formula  symmetry  case  method  migration barrier [eV]
tetragonal AgB3As2Se2  P-4m2  Ag_i diffusion, ion charge: 1, path: the easiest  ML-r2SCAN+rVV10 on a learned potential's paths  0.07
trigonal Sn3Sc3Ge2SbO14  P321  V_Sn migration, ion charge: 2, path: the easiest  ML-r2SCAN on a learned potential's paths  1.34
tetragonal La5Sn2N2  P4/mmm  V_N migration, path: the easiest  ML-r2SCAN on a learned potential's paths  1.81
hexagonal GaMoO3  P6_3/mmc  V_Mo migration, ion charge: 2, path: the easiest  ML-r2SCAN+U on a learned potential's paths  2.48
monoclinic K2Cu4Sc4S9  C2/m  S_i diffusion, path: the easiest  ML-HSE06 on a learned potential's paths  0.68
cubic HfPtSn  F-43m  Hf_i diffusion, path: the easiest  ML-HSE06 on a learned potential's paths  2.51
triclinic NaTl7U2O10  P1  V_U migration, ion charge: 3, path: the easiest  ML-r2SCAN on a learned potential's paths  2.39
rhombohedral MgBa2O3  R-3m  Ba_i diffusion, ion charge: 2, path: the easiest  ML-HSE06 on a learned potential's paths  0.44
oP10-CrB4  -  V_B migration, path: the easiest  ML-r2SCAN on a learned potential's paths  1.22
monoclinic Ni5(AlO3)3F  Cm  F_i diffusion, ion charge: -1, path: the easiest  ML-r2SCAN on a learned potential's paths  0.46
orthorhombic SnTe  Pnma  V_Sn migration, ion charge: 2, path: the easiest  ML-r2SCAN+rVV10 on a learned potential's paths  0.83
monoclinic K2Pm3Sb2S12  C2/c  Pm_i diffusion, ion charge: 3, path: the easiest  ML-HSE06 on a learned potential's paths  1.22
orthorhombic GeSe  Pnma  V_Se migration, ion charge: -2, path: the easiest  ML-HSE06 on a learned potential's paths  0.72
orthorhombic Na2BeF4  Ama2  V_Na migration, ion charge: 1, path: the easiest  ML-HSE06 on a learned potential's paths  0.21
rhombohedral ZnSc2PdO6  R3  V_Zn migration, ion charge: 2, path: the easiest  ML-HSE06 on a learned potential's paths  1.69
YNiIO6  P312  Ni migration by the vacancy mechanism, charge: 3, path: the easiest  ML-r2SCAN on a learned potential's paths  2.36
Cd2GaF7  C2/m  F migration by the interstitial mechanism, charge: -1, path: the easiest  ML-HSE06 on a learned potential's paths  0.39
hexagonal HfSi2  P6_222  Si_i diffusion, path: the easiest  ML-r2SCAN on a learned potential's paths  0.35
monoclinic La2Se3  P2_1/c  V_Se migration, ion charge: -2, path: the easiest  ML-HSE06 on a learned potential's paths  0.97
tetragonal SrPbW2O8  I-4  V_Pb migration, ion charge: 2, path: the easiest  ML-r2SCAN on a learned potential's paths  2.00
tetragonal Ru2B  I4/mcm  V_Ru migration, path: the easiest  ML-r2SCAN on a learned potential's paths  2.29
orthorhombic Ba2ZnSb2  Ibam  V_Zn migration, ion charge: 2, path: the easiest  ML-HSE06 on a learned potential's paths  1.37
tetragonal Si3O4N2H2  I-42m  V_Si migration, ion charge: 1, path: the easiest  ML-HSE06 on a learned potential's paths  2.09
trigonal Lu3O3(PO4)  P-3c1  V_Lu migration, ion charge: 3, path: the easiest  ML-HSE06 on a learned potential's paths  1.98